# A fitted model's guesses for real and hypothetical materials (not first-principles results)

ML-DFT-r2SCAN gives cubic TiAlGdBaO6 (F-43m, no. 216) a shear modulus of 119 GPa. ML-DFT-r2SCAN predicts that CsMnB7O13 (Pna21) has a mean lattice thermal conductivity with one isotope of each element at 300 K by the Boltzmann equation in r2SCAN of 2.36 W/(m K). ML-DFT-r2SCAN predicts that orthorhombic InRhSc3 (Fmmm, no. 69) has a plasma frequency of 2.45 eV. ML-r2SCAN+rVV10 predicts that the (01-1) surface of Na2Tb2Hg3S7 (P-1) (remark: 4f levels left out) has an ionization energy of 5.65 eV.